The numbers that follow are not calculations or measurements: all are machine-learned estimates of what the specified method would give. Some random noise has been added.

In the ML-predicted HSE06 description of the Sn2V cluster in diamond-cubic Ge (Fd$\bar{3}$m), the total neutral-cluster binding energy is about 1.23 eV.
The ML-predicted HSE06 result for the complex binding energy (neutral pair from neutral constituents, positive means attraction) of the Ru–Zn complex (Ru_i–Zn_i) in α-Ge is 1.0 eV.
We report the ML-predicted HSE06 complex binding energy (isolated defects minus complex) for neutral defects for the Br_Si–Y_Ge complex in zincblende SiGe (an ordered alloy) as about 3.6 eV.
Note that the ML-predicted HSE06 attachment energy (one extra neutral interstitial joining a neutral cluster, positive if bound) for the defect in α-Ge made by adding vanadium at an interstitial site to a vacancy with one N on neighbouring lattice sites is 4.57 eV.
The value we adopt for the ML-predicted HSE06 association energy for neutral defects (positive if bound) of a Ruᵢ-La_Ge pair in zinc-blende GeSi (alloy with ordered site occupancy) is 2.27 eV.
Using ML-predicted HSE06, we find that the total neutral-cluster binding energy for the vacancy-centred AsMg3V cluster in Ge is 4.79 eV.
For interstitial Fe held at the dopant-decorated vacancy Sb3V in elemental silicon-I, we find the ML-predicted HSE06 trap binding energy (last interstitial only, all species neutral, positive if trapped) to be 2.0 eV.
